Properties predicted by machine learning for real and hypothetical materials.

With ML-DFT-r2SCAN, we obtain for a (10-2) slab of Co4Al11 (P-1, no. 2) an E_vac − E_F of 4.3 eV.